## BaTa$_3$Bi$_4$ (space group F$\bar{4}$3m)
ML-HSE06 hybrid DFT results
estimated band gap: 0.00 eV

## MoTcBr7 (space group P2/c)
ML-HSE06 hybrid DFT results
estimated band gap: 1.74 eV

## Zn2La2O5 (space group Cmce)
ML-HSE06 hybrid DFT results
estimated band gap: 3.79 eV

## CaNiAlPN$_4$ (space group P3$_1$)
ML-HSE06 hybrid DFT results
estimated band gap: 2.38 eV

## CsRe8Pd8Se8Cl31 (space group P1)
ML-HSE06+D3 results
estimated band gap: 1.86 eV

## HgRb2SnTe4 (space group I-42m)
ML-HSE06 hybrid DFT results
estimated band gap: 1.25 eV

## Na$_4$PrDy$_2$BiSeS$_7$ (space group P3m1)
ML-HSE06 hybrid DFT results
remark: 4f levels left out
estimated band gap: 2.71 eV

## (H$_3$O)$_2$KAlF$_6$ (space group Pa$\bar{3}$)
ML-HSE06 hybrid DFT results
estimated band gap: 9.43 eV

## Cd$_2$FePo$_6$Te$_3$ (space group R3)
ML-HSE06 hybrid DFT results
estimated band gap: 0.18 eV

## Li$_2$Yb$_3$HO$_6$ (space group P2$_1$/m)
ML-HSE06 hybrid DFT results
estimated band gap: 4.47 eV

## Cu$_6$HfTaTe$_7$I (space group R3m)
ML-DD-RSH-CAM with spin-orbit coupling results
estimated band gap: 1.92 eV

## Li$_2$CuP (space group Cmcm)
an ML model of an optimally tuned hybrid with spin-orbit coupling results
estimated band gap: 0.90 eV

## NaTl$_3$OsRu$_3$O$_{14}$ (space group Immm)
ML-HSE06 hybrid DFT results
estimated band gap: 0.06 eV

## Zn8Ti7VN16 (space group P1)
ML-HSE06 hybrid DFT results
estimated band gap: 1.93 eV

## Ca3TaO8 (space group P1)
ML-HSE06 hybrid DFT results
estimated band gap: 3.64 eV

## Li$_6$Mg$_2$Zn$_4$As$_9$ (space group P31m)
ML-HSE06 hybrid DFT results
estimated band gap: 0.00 eV